# Estimates from a network trained on simulations for possibly hypothetical materials (not simulated directly)

Q: What does ML-r2SCAN+U give for triclinic V4O7F5 [P1]?
A: The log moment slope with log volume is 0.12.

Q: What does ML-DFT-r2SCAN give for monoclinic CaMnP2Pb2O11 [P21/m] (at 300 K)?
A: The four phonon percent of heat carrying phonons scattering is 15.6.